Estimated by a model fitted to DFT

SiC, Co interstitial in the +1 charge state, 3C by surrogate r2SCAN → migration barrier 2.74 eV